Properties predicted by machine learning for materials that may not exist

Crystal	Space group	Theory	Cohesive energy [eV/atom]
Ba2Zn2As3	C2/m	ML-DFT-r2SCAN	3.17
InTi3N5	I4_1/amd	ML-DFT-r2SCAN	5.70
Y2Sc4C3S3	C2/c	ML-DFT-r2SCAN	6.20
HfRh2SiAs	Cmcm	ML-DFT-r2SCAN	5.84
GdBr2F	P63/mmc	ML-r2SCAN+rVV10	4.93
ZrCuPd2	C2	ML-DFT-r2SCAN	5.04
Ru6ZnV5	Cmmm	ML-DFT-r2SCAN	5.60
C18H22Cl4N6O4Zn	P-1	ML-r2SCAN+rVV10	4.64